amorphous Hf0.67La0.18Y0.15O0.898N0.624
functional: ML-r2SCAN+rVV10
remark: a learned potential made the glass
Young's modulus E: 128 GPa

amorphous Si38Mo34Hf13Ir15
functional: ML-r2SCAN meta-GGA
remark: a learned potential made the glass; the modulus is about 15% above a fully relaxed glass's
Young's modulus E: 186 GPa

amorphous B51Si33Zn16 oxide
functional: ML-r2SCAN+rVV10
remark: a learned potential made the glass
Young's modulus E: 42.1 GPa

amorphous 34.2La2O3–51TiO2–14.8ZrO2 (mol%)
functional: ML-r2SCAN+rVV10
remark: a learned potential made the glass
Young's modulus E: 96 GPa

amorphous Mo75Ga25 oxide
functional: ML-r2SCAN+rVV10
remark: a learned potential made the glass
Young's modulus E: 42.3 GPa

amorphous 63.9HfO2–18.4Al2O3–17.7Y2O3 (mol%)
functional: ML-r2SCAN+rVV10
remark: a learned potential made the glass
Young's modulus E: 139 GPa

amorphous 71.4ZrO2–9.9Al2O3–18.7PbO (mol%)
functional: ML-r2SCAN+rVV10
remark: a learned potential made the glass
Young's modulus E: 107 GPa

amorphous Ta73Si14As13 oxide
functional: ML-r2SCAN+rVV10
remark: a learned potential made the glass
Young's modulus E: 82 GPa

amorphous 34.1In2O3–24.6Ga2O3–25.4SnO2–15.9SiO2 (mol%)
functional: ML-r2SCAN+rVV10
remark: a learned potential made the glass
Young's modulus E: 109 GPa

amorphous W67C18H10Ca5 (2.044 g/cm3)
functional: ML-r2SCAN+rVV10
remark: a learned potential made the glass
Young's modulus E: 198 GPa

amorphous 55BaO–45ZnO (mol%)
functional: ML-r2SCAN+rVV10
remark: a learned potential made the glass
Young's modulus E: 47.5 GPa

amorphous 31.9Al2O3–31.9SiO2–29.2BaO–6.9Y2O3 (mol%)
functional: ML-r2SCAN+rVV10
remark: a learned potential made the glass
Young's modulus E: 77 GPa

amorphous Si0.62Sr0.25B0.13O1.143N0.361
functional: ML-r2SCAN+rVV10
remark: a learned potential made the glass
Young's modulus E: 75 GPa

amorphous Al66Si20Sn9W5 oxide
functional: ML-r2SCAN+rVV10
remark: a learned potential made the glass
Young's modulus E: 124 GPa

amorphous 65.2TiO2–10.5La2O3–12.2MgO–12.2SiO2 (mol%)
functional: ML-r2SCAN+rVV10
remark: a learned potential made the glass
Young's modulus E: 106 GPa

amorphous 63.3SiO2–15.8La2O3–10.8B2O3–10.1ZrO2 (mol%)
functional: ML-r2SCAN+rVV10
remark: a learned potential made the glass
Young's modulus E: 67 GPa

amorphous Ni52H23Fe25 (2.098 g/cm3)
functional: ML-r2SCAN+rVV10
remark: a learned potential made the glass
Young's modulus E: 137 GPa

amorphous Si0.92Zr0.08O0.332N1.112
functional: ML-r2SCAN+rVV10
remark: a learned potential made the glass
Young's modulus E: 208 GPa

amorphous Ge24Te28Se34S14
functional: ML-r2SCAN+rVV10
remark: a learned potential made the glass
Young's modulus E: 16.3 GPa

amorphous Si82Y18 oxynitride with 50% N
functional: ML-r2SCAN+rVV10
remark: a learned potential made the glass
Young's modulus E: 145 GPa

amorphous Al57Zn31Sn12 oxide
functional: ML-r2SCAN+rVV10
remark: a learned potential made the glass
Young's modulus E: 132 GPa

amorphous Ge41Te49S10
functional: ML-r2SCAN+rVV10
remark: a learned potential made the glass
Young's modulus E: 25.4 GPa

amorphous Si0.58B0.21Ca0.12Al0.09O1.093N0.425
functional: ML-r2SCAN+rVV10
remark: a learned potential made the glass
Young's modulus E: 93 GPa

amorphous Fe71Zr26P3
functional: ML-r2SCAN meta-GGA
remark: a learned potential made the glass; the modulus is about 15% above a fully relaxed glass's
Young's modulus E: 114 GPa

amorphous As32Ge19Si10Te39
functional: ML-r2SCAN+rVV10
remark: a learned potential made the glass
Young's modulus E: 25.3 GPa

amorphous Si34Al32Hf21Lu13 oxide
functional: ML-r2SCAN+rVV10
remark: a learned potential made the glass
Young's modulus E: 106 GPa

amorphous 69.5SnO2–17.9GeO2–5.3Al2O3–7.4ZnO (mol%)
functional: ML-r2SCAN+rVV10
remark: a learned potential made the glass
Young's modulus E: 120 GPa

amorphous 24.2In2O3–42.2GeO2–33.5WO3 (mol%)
functional: ML-r2SCAN+rVV10
remark: a learned potential made the glass
Young's modulus E: 65 GPa

amorphous 90.1ZnO–6.6In2O3–3.3Al2O3 (mol%)
functional: ML-r2SCAN+rVV10
remark: a learned potential made the glass
Young's modulus E: 94 GPa

amorphous 39.3B2O3–57.1SiO2–3.6Li2O (mol%)
functional: ML-r2SCAN+rVV10
remark: a learned potential made the glass
Young's modulus E: 38.1 GPa

amorphous 30.7B2O3–60.1SiO2–9.2ZrO2 (mol%)
functional: ML-r2SCAN+rVV10
remark: a learned potential made the glass
Young's modulus E: 42.8 GPa

amorphous As27Se33S40
functional: ML-r2SCAN+rVV10
remark: a learned potential made the glass
Young's modulus E: 12.9 GPa